README: all listed values are machine-learned estimates of what the stated method would give and should not be cited as calculations or measurements. Some random noise has been added.

ML-estimated r2SCAN puts the work of separation after relaxation for the Pb(111)/Ti-terminated Ti₂AlC(0001) boundary decorated with O at a dose of 1.2e15 cm^-2 (remark: not checked against measurements) at 0.4 J/m2.
Within the ML-estimated HSE06 approximation, the binding energy (positive if they attract) (between neutral defects) for F on Te's site next to interstitial O in ZnTe (F-43m) takes the value about 2.73 eV.
For reference, the ML-estimated HSE06 association energy for neutral pair from neutral constituents (positive means attraction) for Ge at the Si position paired with Nb in an interstitial position (Ge_Si–Nbᵢ) in 3C-SiC is 0.9 eV.
ML-estimated r2SCAN | a single Ga atom replacing Si at the junction of V and SiGe(100) (remark: an idealized interface) | best-site segregation energy (interface minus semiconductor interior) | about -0.88 eV
With the ML-estimated HSE06 functional, the binding energy (positive if they attract) (between neutral defects) for Cd on Si's site next to Na on Si's site in α-quartz SiO2 (P3221) works out to 4.37 eV.
Evaluating the E_bind (neutral defects, positive = bound) for the C_i–Cl_i pair in α-Ge with ML-estimated HSE06 gives about 0.97 eV.
Within the ML-estimated HSE06 approximation, the binding energy Eb (neutral defects, positive means attraction) for Mg on Y's site next to interstitial Co in cubic Y2O3 (Ia-3) takes the value about 5.2 eV.
Turning to the S-Sb pair (SO–SbO) in magnesium oxide (Fm-3m), the ML-estimated HSE06 binding energy for neutral defects (positive = bound) amounts to -0.19 eV.
Result for an extra S atom between lattice sites at the interface that Si(110) forms with Ir₂Si (remark: an idealized interface), ML-estimated r2SCAN level, bulk-to-interface transfer energy (dopant energy at the best interface site minus that in the semiconductor): -1.6 eV.
With exchange and correlation described by ML-estimated r2SCAN+rVV10, the impurity-modified work of separation for a film of Cd(0001) on LiTaO₃(112̄0) with H impurities at 4.9e14 cm⁻² at the interface (remark: this method failed a lab check: a work of adhesion's change between two substrates) is 0.54 J/m2.
The short answer is that the ML-estimated HSE06 binding energy (positive if they attract) (between neutral defects) for the Sr–H complex (Sr_Sn–Hᵢ) in α-tin monoxide (P4/nmm) is 0.7 eV.
Estimated segregation energy per atom (most stable interface position minus a position inside the semiconductor) for an interstitial Nb atom sitting between the HfTiO₄ film and the Si(100) surface (remark: an idealized interface; a learned potential made the glass) (ML-estimated r2SCAN): 0.37 eV.
According to ML-estimated r2SCAN+rVV10, the work of separation for the Sn(100)/4H-structured SiC(112̄0) stack with N at a coverage of 1/3 ML between the layers (remark: this method failed its lab check) equals 1.8 J/m2.
Next is an interface between VSi₂ and Ge(100) containing one S atom in an interstitial position (remark: an idealized interface), where ML-estimated r2SCAN puts the bulk-to-interface transfer energy (dopant energy at the best interface site minus that in the semiconductor) at about -2.9 eV.
In the ML-estimated r2SCAN description of one H atom in an interstitial position at the TiO₂/Si(100) interface (remark: an idealized interface; a learned potential made the glass), the interfacial dopant segregation energy is about -0.79 eV.
With the ML-estimated HSE06 functional, the binding energy of the complex for neutral defects (positive if bound) for Cl on N's site next to Sb on Al's site in wurtzite AlN (P63mc) works out to about 0.2 eV.
In ML-estimated HSE06, the binding energy E_b (positive means attraction) for neutral pair from neutral constituents associated with Be on Si's site next to Mn on Ge's site in zinc-blende SiGe (F-43m, an ordered alloy) is 0.3 eV.
